Calculated results with some random noise added

monoclinic ZrO2, Ge on Zr's site next to a vacancy of Zr / approximate HSE06 (remark: Ge_Zr–v_Zr(-4) may not be converged; Ge_Zr–v_Zr(-6) may not be converged) / E(-4/-6) − E_VBM 4.18 eV
α-quartz SiO2, Al_Si-C_Si pair / approximate HSE06 / +1/0 ionization level above the VBM 0.47 eV
wurtzite GaN in P63mc, Be substituting for Ga in the first coordination shell of a single F interstitial / approximate HSE06 (remark: Be_Ga–F_i(+1) can rearrange into a lower defect; Be_Ga–F_i can rearrange into a lower defect) / ε(+1/0) − E_V 0.29 eV
β-Ga2O3, silicon substituting for gallium beside magnesium in place of one gallium atom / approximate HSE06 / transition level above valence band (+1/0) 0.44 eV
zinc-blende SiGe, C atom occupying a Si site next to a vacancy on the Si site, an ordered alloy / approximate HSE06 (remark: C_Si–v_Si(0) can rearrange into a lower defect; C_Si–v_Si can rearrange into a lower defect) / location of ε(0/-1) above the valence band edge 0.09 eV
θ-Al2O3 in C2/m, Ga_Al-Mg_Al pair / approximate HSE06 / transition level above valence band (0/-1) 0.58 eV
HfZrO4 in Pc, Ga on Hf's site, an ordered alloy / approximate HSE06 (remark: the host may rearrange around Ga_Hf(+1)) / thermodynamic charge transition level (+1/0) from the valence band 0.46 eV
cubic Y2O3 in Ia-3, Ca occupying one Y site next to the Ge_Y substitutional defect / approximate HSE06 / transition level above valence band (0/-2) 3.46 eV
polar orthorhombic HfO2, complex of a vacant hafnium site and the oxygen vacancy / approximate HSE06 / -2/-3 charge-state transition energy above the VBM 5.24 eV
argutite (GeO2), vacancy on the Ge site next to a H atom at an interstitial site / approximate HSE06 (remark: the host may rearrange around v_Ge–H_i(+1); the host may rearrange around v_Ge–H_i(0); v_Ge–H_i can rearrange into a lower defect) / position of the +1/0 level above the VBM 0.65 eV
wurtzite AlN, Hf occupying one Al site and a single Hf atom replacing Al on neighbouring sites / approximate HSE06 / 0/-1 thermodynamic level (from VBM) 5.32 eV
zinc-blende GaP in F-43m, Te_P-Te_P pair / approximate HSE06 (remark: the host may rearrange around Te_P–Te_P(0)) / position of the +2/0 level above the VBM 1.77 eV
zinc-blende GaAs, single Si atom replacing As directly beside Ga at a site normally held by As / approximate HSE06 / location of ε(-2/-3) above the valence band edge 1.3 eV
Si2N2O in Cmc21, complex of substitutional N on the O site and a single Al atom replacing Si at nearest-neighbour separation / approximate HSE06 / energy of the 0/-1 transition above the valence band top 1.54 eV
bulk hexagonal BN, nearest-neighbor pair of a vacancy on the N site and C substituting for N / approximate HSE06 (remark: C_N–v_N(0) has rearranged away from the named sites) / E(+1/0) − E_VBM 1.09 eV
4H-SiC, Ge on Si's site next to interstitial H / approximate HSE06 / position of the +1/-1 level above the VBM 1.45 eV
hexagonal La2O3 in P-3m1, Hf_La-Si_La complex / approximate HSE06 (remark: the host may rearrange around Hf_La–Si_La(+4); the host may rearrange around Hf_La–Si_La(+5)) / transition level above valence band (+5/+4) 0.3 eV
wurtzite ZnO, Cu substituting for Zn / approximate HSE06 (remark: at or just beyond a band edge in HSE06) / transition level above valence band (0/-1) 3.2 eV
diamond, N on C's site next to S on C's site / approximate HSE06 (remark: N_C–S_C(-1) has rearranged away from the named sites; N_C–S_C(-2) has rearranged away from the named sites; at or just beyond a band edge in HSE06) / E(-1/-2) − E_VBM 5.15 eV
anatase TiO2 in I41/amd, vacancy of O next to a vacancy of Ti / approximate HSE06 (remark: the host may rearrange around v_O–v_Ti(+1)) / ε(+1/-2) above the valence band maximum 1.87 eV
zinc-blende BAs, As occupying one B site in the first coordination shell of the As_B substitutional defect / approximate HSE06 (remark: at or just beyond a band edge in HSE06) / transition level for 0/-1 relative to the VBM 1.94 eV
fluorite CaF2, La_Ca-Y_Ca complex / approximate HSE06 (remark: the host may rearrange around La_Ca–Y_Ca(-1); the host may rearrange around La_Ca–Y_Ca(-2); at or just beyond a band edge in HSE06) / transition level for -1/-2 relative to the VBM 9.82 eV
diamond cubic Si in Fd-3m, Al on the Si site paired with an Al_Si substitution / approximate HSE06 / thermodynamic charge transition level (0/-1) from the valence band 0.49 eV
bixbyite In2O3, complex of Mo substituting for In and the C_O substitutional defect at nearest-neighbour separation / approximate HSE06 (remark: the host may rearrange around C_O–Mo_In(+8); C_O–Mo_In(+8) may not be converged; C_O–Mo_In(+6) has rearranged away from the named sites; C_O–Mo_In(+6) may not be converged; the host may rearrange around C_O–Mo_In(+6); a level of C_O–Mo_In may be missing) / thermodynamic +8/+6 level above the valence band 0.78 eV